Estimates, from a fitted model

Table 1. Selected properties of Al0.64In0.13Ga0.23P0.06N0.94. ML-estimated high-frequency relative permittivity: 4.91
The ML-estimated high-frequency relative permittivity of F7K3Pd is usually quoted as 2.30.
Hi all, just a reminder that the ML-estimated high-frequency dielectric constant of CoO8RbW2 is 3.88.
Under ambient conditions, Co0.77V2.23O4 has an ML-estimated high-frequency dielectric constant of 5.2.
Importantly, the ML-estimated ε_∞ of Mo0.2W0.8O2 is 7.6.
The ML-estimated high-frequency dielectric constant of rhombohedral Ge2SeTe4Y2 (R-3m, #166) is usually quoted as 22.6.